Surrogate-model predictions

With ML-estimated r²SCAN+rVV10, we obtain for cubic V₃Si (111) covered by hexagonal AuSn (0001) a work of separation of 3.31 J/m².

Calculations on the Zr (0001)/monoclinic tungsten trioxide-type WO₃ (001) interface with ML-estimated r²SCAN+rVV10 (remark: this method failed a lab check: a work of adhesion's change between two substrates) yield a work of separation of 3.44 J/m².

Calculations on orthorhombic BaAu₂P₄ (001) covered by hexagonal Os (101̄0) with ML-estimated r²SCAN+rVV10 (remark: this method failed a lab check: work of separation) yield a work of separation of 3.43 J/m².

Calculations on tetragonal In (101) covered by tetragonal CoPt (100) with ML-estimated r²SCAN+rVV10 yield a work of separation of 2.9 J/m².